Estimates, from a fitted model

Columns: ML-estimated volume per atom [Å³/atom]; ML-estimated formation enthalpy [eV atom⁻¹]
Y6As5Se = 24.2 -1.78
TlSn4P3O12 = 16.73 -2.00
Nd3Ni29B10O4 = 10.68 -0.56
AsOF3 = 14.13 -1.97
SbCr3N = 12.82 -0.25
KMgCl3 = 24.2 -2.29
MnC4S4Cl2O8F12 (space group P21/c) = 16.07 -1.43
CaCd2H16Br6O8 (space group P21212) = 13.65 -1.15